Properties predicted by machine learning for real and hypothetical materials (not calculations)

Formula & Symmetry & System & Functional & Remark & Result \\
\hline
CdSe(10-10)/NbAu$_2$ interface & - & - & ML-r2SCAN meta-GGA & - & interface energy 0.93 J/m² \\
melt-quenched amorphous lead-selenium-sulfur (30 at.% Pb, 60 at.% Se and 10 at.% S) & - & - & ML-r2SCAN+rVV10 & a learned potential made the glass & formation energy -0.23 eV/atom \\
ordered Cd$_{0.75}$Zn$_{0.25}$Te & P3m1 & - & ML-r2SCAN+rVV10 & - & energy of formation -0.50 eV per atom \\
copper zinc germanium sulfide (Cu2ZnGeS4) & Pmn2_1, No. 31 & substitutional antimony on the germanium site, growth conditions giving the lowest defect formation energy & ML-r2SCAN with HSE06 band edges & further charges may be stable & formation energy with Fermi level in mid gap 1.54 eV \\
TiAl3-type NbGa$_3$(001) covered by tetragonal Sn(110) & - & - & ML-r2SCAN+rVV10 & this method failed a lab check & work of separation 1.95 J/m² \\
Ti2Au8Zn & C2/m & - & ML-r2SCAN meta-GGA & - & energy of formation -0.28 eV per atom \\
AgSc$_2$Te & P6$_3$/mmc & - & ML-HSE06 hybrid DFT & - & predicted band gap 0.00 eV \\
ZnMg$_2$O$_3$ & P-3m1 & aluminum replacing zinc (Al$_\text{Zn}$) & ML-r2SCAN with HSE06 band edges & further charges may be stable & transition level above valence band (+1/0) 4.97 eV \\
K6Be4O(CO3)6 & R-3 & (22-43) surface & ML-r2SCAN meta-GGA & - & surface energy 0.40 J/m² \\
melt-quenched amorphous Si-Zr-O-N (cation ratio Si:Zr = 98:2, N/(N+O) = 0.48) & - & - & ML-r2SCAN meta-GGA & a learned potential made the glass & static dielectric constant 6.31 \\
a-Ni–Hf–Ti (54 at.% Ni, 27 at.% Hf and 19 at.% Ti) & - & - & ML-r2SCAN meta-GGA & a learned potential made the glass & density 10.19 g/cm³ \\
Ga$_2$Ir$_2$La$_3$ & Pbcm & - & ML-r2SCAN meta-GGA & - & shear modulus 28.7 GPa \\
Y9Mg3Pd4Rh8 & R-3m & (01-12) surface & ML-r2SCAN meta-GGA & - & surface energy 1.41 J/m² \\
Zn$_3$SbPO$_6$ & R3m & - & ML-HSE06 hybrid DFT & - & electronic permittivity 3.50 \\
MoSSe monolayer (Se side down) contacted by HfTe$_2$ & - & - & ML-r2SCAN+rVV10 & - & unrelaxed work of separation 0.26 J/m² \\
HfSnC6 & P63mc & (10-13) surface, from the bulk band edges & ML-HSE06 hybrid DFT & - & ionization potential 5.43 eV \\